Learned estimates of DFT results for known or invented materials:

With ML-DFT (r2SCAN), we obtain for hexagonal rubidium molybdate (Rb2MoO4) (P63/m) a minimum lattice contribution to the thermal conductivity of 0.50 W/mK.
Calculations on tetragonal LaInO (P4/nmm) with ML-DFT (r2SCAN) (remark: probably metallic, and in good metals electrons carry most of the heat) yield a minimum lattice contribution to the thermal conductivity of 0.44 W/mK.
With ML-DFT (r2SCAN), we obtain for SmAgC2 (Amm2) (remark: probably metallic, and in good metals electrons carry most of the heat) a minimum lattice contribution to the thermal conductivity of 0.9 W/mK.
Calculations on tetragonal Cu3GeS4 (I-42m) with ML-DFT (r2SCAN) (remark: probably metallic, and in good metals electrons carry most of the heat) yield a minimum lattice contribution to the thermal conductivity of 0.9 W/mK.
Calculations on Sc2SbTe (P63/mmc) with ML-DFT (r2SCAN) (remark: probably metallic, and in good metals electrons carry most of the heat) yield a minimum lattice contribution to the thermal conductivity of 0.66 W/mK.
Calculations on monoclinic AuSnPS4 (P21/c) with ML-DFT (r2SCAN) yield a minimum lattice contribution to the thermal conductivity of 0.37 W/mK.
Calculations on Ti3Si2Ge (I-4m2) with ML-DFT (r2SCAN) (remark: probably metallic, and in good metals electrons carry most of the heat) yield a minimum lattice contribution to the thermal conductivity of 1.4 W/mK.
With ML-DFT (r2SCAN), we obtain for cubic Sc6AlTe8 (Fm-3m) (remark: probably metallic, and in good metals electrons carry most of the heat) a minimum lattice contribution to the thermal conductivity of 0.59 W/mK.